Estimated by a model fitted to DFT

3C-SiC, interstitial Ta diffusion, q=0; ML-estimated DFT (r2SCAN); migration barrier 1.83 eV